Compound & Space group & Case & Theory & Remark & Result \\
\hline
CuInSeS & Cc & F on Se's site & ML-HSE06 hybrid DFT & further charges may be stable & transition level above valence band (+1/0) 1.00 eV \\
NaIn4N4 & R-3m, rhombohedral & (0001)-oriented surface & ML-r2SCAN meta-GGA & - & work function 2.44 eV \\
ScAl3N4 & Cm & - & ML-r2SCAN meta-GGA & - & electronic permittivity 4.78 \\
Si0.03125Ge0.96875/Al0.375Ga0.625As on Si0.75Ge0.25(001) & - & - & ML-HSE06 with spin–orbit coupling & this method failed a lab check & electron barrier from the first layer into the second 0.09 eV \\
Li3V2Ag4BiS10 & I-42m, tetragonal & - & ML-r²SCAN+rVV10, quasi-harmonic to first order & - & mean linear thermal expansion at 300 K by r2SCAN 10.2 10⁻⁶/K \\
RhSbSe & R3, rhombohedral & point defect Vac_Sb^0, Sb-rich & ML-r²SCAN+rVV10 & - & formation energy 3.56 eV \\
a-Sn24.1In5.3Ga4.6Zn1.4O64.5 & - & - & ML-r²SCAN+rVV10 & a learned potential made the glass & Young's modulus 126 GPa \\
CoSbTe & P21/c, monoclinic & - & ML-r2SCAN meta-GGA & - & mean electron effective mass 1.12 electron masses \\